Machine-learning estimates, not calculations

{"compound": "BaSiF6(10-10) [R-3m] covered by ScN(100) [Fm-3m]", "method": "ML-r2SCAN+rVV10", "work of separation [J/m²]": 0.5}
{"compound": "CoGa(111) [Pm-3m] covered by TiAl(110) [P4/mmm]", "method": "ML-r2SCAN+rVV10", "work of separation [J/m²]": 4.2}
{"compound": "I4/mmm Ba2SnO4(001) on Fddd RuAl2(001)", "method": "ML-r2SCAN+rVV10", "work of separation [J/m²]": 0.9}
{"compound": "V5Si3(110) [I4/mcm] covered by Co(100) [Fm-3m]", "method": "ML-r2SCAN+rVV10", "work of separation [J/m²]": 4.9}
{"compound": "AuZn(100) [Pm-3m] covered by Pd(100) [Fm-3m]", "method": "ML-r2SCAN+rVV10", "work of separation [J/m²]": 4.2}
{"compound": "AgBr(100) [Fm-3m] covered by Hf3Te2(001) [I4/mmm]", "method": "ML-r2SCAN+rVV10", "remark": "this method failed a lab check: work of separation", "work of separation [J/m²]": 0.4}
{"compound": "TiC(100) [Fm-3m] covered by Ti3AlN(100) [Pm-3m]", "method": "ML-r2SCAN+rVV10", "work of separation [J/m²]": 2.8}
{"compound": "Pt2Si(101) [I4/mmm] covered by PaN(100) [Fm-3m]", "method": "ML-r2SCAN+rVV10", "work of separation [J/m²]": 3.1}